{"formula": "CuCd2CeTe4", "sg": "Cm", "xc": "ML-HSE06", "energy of formation [eV/atom]": -0.84}
{"formula": "La2NiPdSb2", "sg": "Pm", "xc": "ML-r2SCAN", "energy of formation [eV/atom]": -1.11}
{"formula": "Li8Ca3Sr3Zr4N12", "sg": "P2", "xc": "ML-r2SCAN+rVV10", "energy of formation [eV/atom]": -1.23}
{"formula": "InSn3Te", "sg": "Imm2", "xc": "ML-r2SCAN+rVV10", "energy of formation [eV/atom]": -0.06}
{"formula": "Y2Zn2Si3", "sg": "Cmcm", "xc": "ML-r2SCAN", "energy of formation [eV/atom]": -0.55}
{"formula": "Cu3Ge2Bi4AsS12", "sg": "P-1", "xc": "ML-optB88-vdW", "energy of formation [eV/atom]": -0.32}
{"formula": "Zr4Sc3Mn4Mo", "sg": "R3m", "xc": "ML-r2SCAN", "energy of formation [eV/atom]": -0.03}
{"formula": "RaPuW2N6", "sg": "Amm2", "xc": "ML-r2SCAN", "energy of formation [eV/atom]": -0.92}
{"formula": "Ag2Cu2TiS4", "sg": "I-42m", "xc": "ML-r2SCAN", "energy of formation [eV/atom]": -0.65}
{"formula": "Hf8Zr12O37S", "sg": "P1", "xc": "ML-r2SCAN", "energy of formation [eV/atom]": -3.62}
{"formula": "CsC4", "sg": "R-3m", "xc": "ML-r2SCAN+rVV10", "energy of formation [eV/atom]": -0.02}
{"formula": "CsPaSb2", "sg": "R-3m", "xc": "ML-r2SCAN+rVV10", "energy of formation [eV/atom]": -0.62}
{"formula": "Mg15PbAl144N16", "sg": "R3m", "xc": "ML-r2SCAN", "energy of formation [eV/atom]": -0.22}
{"formula": "Ca2SnBi2", "sg": "P4/mbm", "xc": "ML-r2SCAN+rVV10", "energy of formation [eV/atom]": -0.65}
{"formula": "RbAsF4", "sg": "P2_1", "xc": "ML-r2SCAN", "energy of formation [eV/atom]": -2.56}
{"formula": "HfRhSb2", "sg": "Cmcm", "xc": "ML-r2SCAN", "energy of formation [eV/atom]": -0.51}